Neural-network predictions for known or invented materials:

We ran ML-r2SCAN+rVV10 on a pair of Sc_Sb and Sb_Sc antisite defects in ScSbS3 [C2/m, monoclinic] (charge: 0) and found that its close anti-site pair energy is 0.5 eV.
When NaSbO3/PbTi0.5Sn0.5O3, pseudomorphic on SrHf0.5Ti0.5O3(001) is calculated with an ML model of a dielectric-dependent hybrid + spin-orbit coupling (remark: this method failed a lab check), the Ev(NaSbO3) - Ev(PbSn0.5Ti0.5O3) is -1.4 eV.